A fitted model's guesses for materials that may not exist (not calculations)

We ran ML-r2SCAN on largely disordered Zr3Pt on amorphous HfSiO4 (remark: a learned potential made the glass; this method failed a lab check) and found that its gate electrode EWF is 3.89 eV.
We ran ML-r2SCAN on crystalline BiN on amorphous Al2O3 (remark: a learned potential made the glass; this method failed a lab check) and found that its gate electrode EWF is 4.11 eV.
We ran ML-r2SCAN on the YMo/amorphous ZrO₂ interface (remark: a learned potential made the glass; this method failed a lab check) and found that its gate electrode EWF is 3.57 eV.
We ran ML-r2SCAN on the W₃Ti/amorphous HfO₂ interface, with 4.5 O/nm² at the interface (remark: a learned potential made the glass; this method failed a lab check) and found that its gate electrode EWF is 4.02 eV.
When the MoV/amorphous Al₂O₃ interface is calculated with ML-r2SCAN (remark: a learned potential made the glass; this method failed a lab check), the gate electrode EWF is 3.94 eV.
When the Y₃Cd/amorphous HfO₂ interface is calculated with ML-r2SCAN (remark: a learned potential made the glass; this method failed a lab check), the gate electrode EWF is 3.29 eV.
When the Mo₃Cd/amorphous HfO₂ interface, with 7 O/nm² at the interface is calculated with ML-r2SCAN (remark: a learned potential made the glass; this method failed a lab check), the gate electrode EWF is 4.50 eV.
When Mg3Mo on amorphous ZrO2 is calculated with ML-r2SCAN (remark: a learned potential made the glass; this method failed a lab check), the gate electrode EWF is 3.55 eV.
We ran ML-r2SCAN on Fe3Al on amorphous HfO2 (remark: a learned potential made the glass; this method failed a lab check) and found that its gate electrode EWF is 3.85 eV.
We ran ML-r2SCAN on the MgRu/amorphous HfSiO₄ interface (remark: a learned potential made the glass; this method failed a lab check) and found that its gate electrode EWF is 3.73 eV.
When the Mg₃Be/amorphous ZrO₂ interface is calculated with ML-r2SCAN (remark: a learned potential made the glass; this method failed a lab check), the gate electrode EWF is 3.55 eV.
When crystalline Ta3HfN4 on amorphous HfO2 is calculated with ML-r2SCAN (remark: a learned potential made the glass; this method failed a lab check), the gate electrode EWF is 4.45 eV.
When the crystalline Nb₃Ta/amorphous Al₂O₃ interface is calculated with ML-r2SCAN (remark: a learned potential made the glass; this method failed a lab check), the gate electrode EWF is 3.95 eV.
When the Ru₃Au/amorphous HfO₂ interface is calculated with ML-r2SCAN (remark: a learned potential made the glass; this method failed a lab check), the gate electrode EWF is 4.54 eV.
We ran ML-r2SCAN on the crystalline Sr₃Pb/amorphous ZrO₂ interface, with 4.5 O/nm² at the interface (remark: a learned potential made the glass; this method failed a lab check) and found that its gate electrode EWF is 3.50 eV.
When the crystalline Ir₃Ag/amorphous ZrO₂ interface is calculated with ML-r2SCAN (remark: a learned potential made the glass; this method failed a lab check), the gate electrode EWF is 4.80 eV.
We ran ML-r2SCAN on the crystalline Al₃W/amorphous Al₂O₃ interface, with 7 O/nm² at the interface (remark: a learned potential made the glass; this method failed a lab check) and found that its gate electrode EWF is 3.52 eV.
When InRu on amorphous SiO2 is calculated with ML-r2SCAN (remark: a learned potential made the glass; this method failed a lab check), the gate electrode EWF is 4.01 eV.
We ran ML-r2SCAN on the crystalline TiMo/amorphous Al₂O₃ interface (remark: a learned potential made the glass; this method failed a lab check) and found that its gate electrode EWF is 4.00 eV.
We ran ML-r2SCAN on the crystalline WTiC₂/amorphous ZrO₂ interface, with 2 O/nm² at the interface (remark: a learned potential made the glass; this method failed a lab check) and found that its gate electrode EWF is 4.82 eV.
We ran ML-r2SCAN on In on amorphous Al2O3 (remark: a learned potential made the glass; this method failed a lab check) and found that its gate electrode EWF is 3.90 eV.
We ran ML-r2SCAN on the crystalline Mo₃ZrN₄/amorphous SiO₂ interface (remark: a learned potential made the glass; this method failed a lab check) and found that its gate electrode EWF is 3.50 eV.
When AlOs on amorphous ZrO2 is calculated with ML-r2SCAN (remark: a learned potential made the glass; this method failed a lab check), the gate electrode EWF is 3.88 eV.
When the Ba₃Nb/amorphous Al₂O₃ interface is calculated with ML-r2SCAN (remark: a learned potential made the glass; this method failed a lab check), the gate electrode EWF is 3.26 eV.
When largely disordered La3Cr on amorphous SiO2 is calculated with ML-r2SCAN (remark: a learned potential made the glass; this method failed a lab check), the gate electrode EWF is 3.05 eV.
We ran ML-r2SCAN on Hf3Al on amorphous Al2O3 (remark: a learned potential made the glass; this method failed a lab check) and found that its gate electrode EWF is 3.67 eV.
We ran ML-r2SCAN on IrNb on amorphous Al2O3 with 7 O/nm² between them (remark: a learned potential made the glass; this method failed a lab check) and found that its gate electrode EWF is 4.86 eV.
When Ti3Zr on amorphous ZrO2 with 4.5 O/nm² between them is calculated with ML-r2SCAN (remark: a learned potential made the glass; this method failed a lab check), the gate electrode EWF is 3.60 eV.
We ran ML-r2SCAN on the crystalline Rh₃ZrC₄/amorphous ZrO₂ interface (remark: a learned potential made the glass; this method failed a lab check) and found that its gate electrode EWF is 4.01 eV.
When the Mg₃La/amorphous Al₂O₃ interface, with 7 O/nm² at the interface is calculated with ML-r2SCAN (remark: a learned potential made the glass; this method failed a lab check), the gate electrode EWF is 3.18 eV.
We ran ML-r2SCAN on the Pb₃Zn/amorphous HfO₂ interface, with 2 O/nm² at the interface (remark: a learned potential made the glass; this method failed a lab check) and found that its gate electrode EWF is 4.51 eV.
When the crystalline NbTiN₂/amorphous HfSiO₄ interface is calculated with ML-r2SCAN (remark: a learned potential made the glass; this method failed a lab check), the gate electrode EWF is 3.94 eV.